{"compound": "InRuCa3P4 (010)", "space_group": "Cc", "method": "ML-RPBE", "ΔE_ads(CO) at the RPBE level [eV]": -1.08}
{"compound": "ZnBe (210)", "space_group": "Pm-3m", "method": "ML-RPBE", "energy of oxygen adsorption with the revised Perdew–Burke–Ernzerhof (RPBE) functional [eV]": -1.44}
{"compound": "N2TiCu2", "space_group": "P-3m1", "system": "(01-11) surface", "method": "ML-r2SCAN", "DFT-r2SCAN OH adsorption energy [eV]": -0.34}
{"compound": "Tm3Cu4Ga4", "space_group": "Immm", "system": "(114) surface", "method": "an ML model of the study of adsorption in HSE06+D4 (starting from r2SCAN's structures)", "HSE06-D4 Ead of O [eV]": -2.17}
{"compound": "CuRh6Nb5 (013)", "space_group": "Immm", "method": "an ML model of the study of adsorption in HSE06+D4 (starting from r2SCAN+rVV10's structures)", "energy of adsorption of CO from the D4-corrected HSE06 hybrid functional [eV]": -2.52}
{"compound": "VYO4 (001)", "space_group": "I41/a", "method": "ML-RPBE", "energy of sulfur adsorption with the revised Perdew–Burke–Ernzerhof (RPBE) functional [eV]": 1.28}
{"compound": "V4NiO8 (110)", "space_group": "Imm2", "method": "an ML model of the study of adsorption in HSE06 (starting from r2SCAN's structures)", "OH adsorption energy (HSE06) [eV]": -0.15}
{"compound": "GaZr6C4 (001)", "space_group": "Cmcm", "method": "ML-RPBE", "energy of carbon adsorption with the revised Perdew–Burke–Ernzerhof (RPBE) functional [eV]": 1.04}
{"compound": "Pb4Sr2Ba3O13 (100)", "space_group": "Cmcm", "method": "an ML model of the study of adsorption in HSE06+D4 (starting from r2SCAN's structures)", "energy of adsorption of CO from the D4-corrected HSE06 hybrid functional [eV]": -1.01}
{"compound": "ZrTiGa5Ge5Rh4Au4 (101)", "space_group": "I-4m2", "method": "an ML model of the study of adsorption in HSE06+D4 (starting from r2SCAN's structures)", "HSE06-D4 Ead of O [eV]": -0.84}
{"compound": "BiSn2Sb (10-11)", "space_group": "R-3m", "method": "ML-RPBE", "ΔE_ads(CO) at the RPBE level [eV]": -0.04}
{"compound": "TiHgAg2TeS3 (010)", "space_group": "Cm", "method": "an ML model of the study of adsorption in HSE06 (starting from r2SCAN+rVV10's structures)", "CO adsorption energy (HSE06) [eV]": -0.45}